amorphous Ge65Te23Se12 | ML-r2SCAN (remark: a learned potential made the glass) | static dielectric constant: 25.6
Al24.6Mg19.3O56.1 glass | ML-r2SCAN (remark: a learned potential made the glass) | static dielectric constant: 8.9